Estimated by a model fitted to DFT

At the ML-estimated hybrid DFT (HSE06) level, Zr on Ga's site next to interstitial F in zinc-blende GaAs (F-43m) shows a binding energy of the complex (p-type limit, EF = Ev, > 0 is attractive) of 0.24 eV.

At the estimated hybrid DFT (HSE06) level, the O_i-Y_Zr complex in monoclinic ZrO2 (P21/c) shows a binding energy of the complex (n-type limit, EF = Ec, > 0 is attractive) of -0.06 eV.

According to surrogate hybrid DFT (HSE06), diffusion of oxygen-site selenium via oxygen vacancies in bixbyite Sc2O3 (2+ charge state) has a migration barrier of 2.48 eV.

According to ML-hybrid DFT (HSE06), the Li_i-Ga_Mg complex in MgO (Fm-3m) has a binding energy of the complex (Ga_Mg⁺ + Li_i⁺ -> (Ga_Mg–Li_i)²⁺, > 0 is attractive) of -0.35 eV.

At the surrogate DFT (r2SCAN) level, carbon diffusing interstitially in garnet Y3Al5O12 (2- charge state) shows a migration barrier of 1.32 eV.

At the ML-predicted hybrid DFT (HSE06) level, the Na_i-N_O complex in α-BeO shows a binding energy of the complex (N_O⁻ + Na_i⁻ -> (N_O–Na_i)²⁻, > 0 is attractive) of -0.14 eV.

At the estimated hybrid DFT (HSE06) level, the Ni_i-F_O complex in monoclinic HfO2 shows a binding energy of the complex (n-type limit, EF = Ec, > 0 is attractive) of 0.94 eV.

At the estimated hybrid DFT (HSE06) level, the Mn_i-C_i complex in Si-I (remark: shallow levels aren't counted) shows a (+/0) defect level above the top of the valence band of 0.84 eV.

At the ML-estimated hybrid DFT (HSE06) level, manganese diffusing interstitially in 4H-SiC (neutral charge state) shows a migration barrier of 2.29 eV.

At the ML-hybrid DFT (HSE06) level, the Cd_B-C_N complex in hexagonal BN shows a binding energy of the complex (p-type limit, EF = Ev, > 0 is attractive) of 2.29 eV.

At the ML-predicted DFT (r2SCAN) level, Ta migration by the interstitial mechanism in AlAs (F-43m) (zinc-blende, charge +2) shows a migration barrier of 2.02 eV.

At the ML-estimated hybrid DFT (HSE06) level, nitrogen diffusing interstitially in θ-Al2O3 (3+ charge state) shows a migration barrier of 1.29 eV.

According to surrogate hybrid DFT (HSE06), the P_O-F_O complex in wurtzite ZnO (P63mc) (remark: shallow levels aren't counted) has a (2+/+) defect level above the top of the valence band of 0.63 eV.

At the ML-hybrid DFT (HSE06) level, Fe on Ga's site next to W on Ga's site in β-Ga2O3 (C2/m) shows a binding energy of the complex (Fe_Ga⁻ + W_Ga⁰ -> (Fe_Ga–W_Ga)⁻, > 0 is attractive) of 0.07 eV.

At the ML-estimated DFT (r2SCAN) level, Ca migration by the vacancy mechanism in NiSi (Pnma) (orthorhombic, on Ni's site, paired with a vacancy of Ni) shows a migration barrier of 2.49 eV.

At the ML-hybrid DFT (HSE06) level, the V_S-Re_Zn complex in zincblende ZnS shows a binding energy of the complex (Re_Zn⁰ + V_S⁰ -> (Re_Zn–V_S)⁰, > 0 is attractive) of 1.11 eV.

At the ML-hybrid DFT (HSE06) level, the Ti_Zn-Sb_Ga complex in InGaZnO4 (P2/m) (atomically ordered alloy) (remark: shallow levels aren't counted) shows a (4+/2+) defect level below the bottom of the conduction band of 0.18 eV.

According to ML-estimated hybrid DFT (HSE06), Fe on C's site next to N on C's site in C (Fd-3m) (remark: shallow levels aren't counted) has a (0/-) defect level above the top of the valence band of 3.9 eV.

According to ML-estimated hybrid DFT (HSE06), the Na_Cu-Mo_Cu complex in cuprite (Cu2O) (remark: shallow levels aren't counted) has a (+/0) defect level above the top of the valence band of 1.6 eV.

According to ML-predicted hybrid DFT (HSE06), Ge migration by the interstitial mechanism in AlN (P63mc) (wurtzite, charge +2) has a migration barrier of 1.13 eV.

At the estimated hybrid DFT (HSE06) level, interstitial Co next to interstitial N in ceria (CeO2) (Fm-3m) (remark: shallow levels aren't counted) shows a (4+/3+) defect level above the top of the valence band of 1.49 eV.

At the ML-estimated hybrid DFT (HSE06) level, the V_S-Al_W complex in 2H-WS2 shows a binding energy of the complex (Al_W³⁻ + V_S⁰ -> (Al_W–V_S)³⁻, > 0 is attractive) of 0.31 eV.

At the ML-hybrid DFT (HSE06) level, the Te_O-Al_Si complex in zircon-type ZrSiO4 shows a binding energy of the complex (Al_Si⁺ + Te_O⁴⁺ -> (Al_Si–Te_O)⁵⁺, > 0 is attractive) of 3.1 eV.

At the estimated hybrid DFT (HSE06) level, Hf on Ga's site next to Zr on Ga's site in wurtzite GaN (P63mc) shows a binding energy of the complex (neutral pair from neutral constituents, > 0 is attractive) of -0.19 eV.

According to ML-hybrid DFT (HSE06), the Mn_i-Sc_Si complex in beta-Si3N4 (remark: shallow levels aren't counted) has a (0/-) defect level above the top of the valence band of 3.73 eV.

At the ML-hybrid DFT (HSE06) level, the Mg_Ge-La_Ge complex in alpha-quartz GeO2 shows a binding energy of the complex (La_Ge⁻ + Mg_Ge⁻ -> (La_Ge–Mg_Ge)²⁻, > 0 is attractive) of 0.34 eV.

At the ML-hybrid DFT (HSE06) level, molybdenum diffusing interstitially in rutile SnO2 (1+ charge state) shows a migration barrier of 1.12 eV.

According to surrogate hybrid DFT (HSE06), the Cr_i-Sb_Si complex in zincblende Si0.5Ge0.5 (atomically ordered alloy) has a binding energy of the complex (neutral pair from neutral constituents, > 0 is attractive) of 0.22 eV.

According to ML-hybrid DFT (HSE06), the W_Y-Al_Y complex in C-type Y2O3 has a binding energy of the complex (Al_Y⁰ + W_Y³⁺ -> (Al_Y–W_Y)³⁺, > 0 is attractive) of 0.73 eV.

At the estimated hybrid DFT (HSE06) level, F on O's site next to Na on Ti's site in anatase TiO2 (I41/amd) (remark: shallow levels aren't counted) shows a (0/2-) defect level below the bottom of the conduction band of 2.23 eV.

At the estimated DFT (r2SCAN) level, silicon diffusing interstitially in diamond-cubic Ge (neutral charge state) shows a migration barrier of 0.64 eV.

At the ML-predicted hybrid DFT (HSE06) level, Zr migration by the interstitial mechanism in LaAlO3 (R-3c) (rhombohedral, charge +2) shows a migration barrier of 1.83 eV.